# Estimates from a network trained on simulations for materials that may not exist

Q: What does ML-DFT (r2SCAN) give for tetragonal Ag2Pd9Ge (P4/mmm)?
A: The energy of formation is -0.12 eV/atom.

Q: What does ML-r2SCAN+rVV10 give for orthorhombic Y3Bi5O8I4Br4 (Cmm2)?
A: The predicted band gap is 2.46 eV.